Estimated by a model fitted to DFT

PmPo (100)/Al (100) was studied in surrogate r²SCAN+rVV10, where its ideal work of separation (W_sep) equals 1.2 J m⁻². Within surrogate r²SCAN+rVV10, TbNiSb (100)/Sr2TiO4 (001) is found to have an ideal work of separation (W_sep) of 1.2 J m⁻². F-43m ErAuSn(110) on P42/mnm MgF2(110) was studied in surrogate r²SCAN+rVV10, where its ideal work of separation (W_sep) equals 1.2 J m⁻². TbZn (100)/Mo3Si (100) was studied in surrogate r²SCAN+rVV10, where its ideal work of separation (W_sep) equals 4 J m⁻². Within surrogate r²SCAN+rVV10, I41/amd YSi2(101) on P63/mmc AuSn(0001) is found to have an ideal work of separation (W_sep) of 2.4 J m⁻². Within surrogate r²SCAN+rVV10, Ir (111)/ScB2 (11-20) is found to have an ideal work of separation (W_sep) of 5.1 J m⁻². the interface between Ir (111) and YSi (111) was studied in surrogate r²SCAN+rVV10 (remark: this method has passed no lab check, and failed one on pairs that react), where its separation work equals 4 J m⁻². Within surrogate r²SCAN+rVV10, AlInP2 (001) [zincblende (100)]/CaMg2Sb2 (0001) is found to have an ideal work of separation (W_sep) of 1.1 J m⁻². Within surrogate r²SCAN+rVV10, Bi (0001)/MgSe (100) (remark: this method failed a lab check: work of separation) is found to have an ideal work of separation (W_sep) of 0.4 J m⁻². Within surrogate r²SCAN+rVV10, Fd-3m SrPd2(110) on P4mm BaTiO3(110) (remark: this method failed a lab check: work of separation) is found to have an ideal work of separation (W_sep) of 1.4 J m⁻². Within surrogate r²SCAN+rVV10, NiSi2 (110)/Co2MnSi (110) is found to have an ideal work of separation (W_sep) of 4 J m⁻². Within surrogate r²SCAN+rVV10, Pt3Sn(111) on Ta3N5(110) (pseudobrookite structure) (remark: this method failed its lab check) is found to have a separation work of 1.6 J m⁻². Within surrogate r²SCAN+rVV10, P4/mmm TaRu(111) on Fm-3m CaF2(111) (remark: this method failed a lab check: work of separation) is found to have an ideal work of separation (W_sep) of 0.9 J m⁻². Fm-3m PtIn2(110) on P63/mmc Zn(0001) was studied in surrogate r²SCAN+rVV10, where its ideal work of separation (W_sep) equals 1.5 J m⁻². Within surrogate r²SCAN+rVV10, Pt3Te4 (0001)/ZnSe (110) (remark: this method failed a lab check: work of separation) is found to have an ideal work of separation (W_sep) of 0.3 J m⁻². Within surrogate r²SCAN+rVV10, LaTe (100)/CrB (010) is found to have an ideal work of separation (W_sep) of 2.3 J m⁻². BaAg5 (11-21)/AgGaTe2 (110) was studied in surrogate r²SCAN+rVV10 (remark: this method failed a lab check: work of separation), where its ideal work of separation (W_sep) equals 1 J m⁻². Within surrogate r²SCAN+rVV10, TiRu (111)/CuS (0001) is found to have an ideal work of separation (W_sep) of 4 J m⁻². Within surrogate r²SCAN+rVV10, MgCu2 (110)/AlF3 (01-12) (remark: this method failed a lab check: work of separation) is found to have an ideal work of separation (W_sep) of 0.6 J m⁻². VB (111)/ScAl3 (110) was studied in surrogate r²SCAN+rVV10, where its ideal work of separation (W_sep) equals 3.1 J m⁻². MoSi2 (110)/HfW2 (111) was studied in surrogate r²SCAN+rVV10, where its ideal work of separation (W_sep) equals 5 J m⁻². Within surrogate r²SCAN+rVV10, Ta2GaC (0001)/cubic TaN (100) is found to have an ideal work of separation (W_sep) of 4 J m⁻². the interface between Cd (0001) and Y2SiO5 (001) was studied in surrogate r²SCAN+rVV10 (remark: this method failed a lab check: a work of adhesion's change between two substrates), where its separation work equals 0.6 J m⁻². Within surrogate r²SCAN+rVV10, LaS (100)/Cu3TaSe4 (100) (remark: this method failed a lab check: work of separation) is found to have an ideal work of separation (W_sep) of 1.2 J m⁻².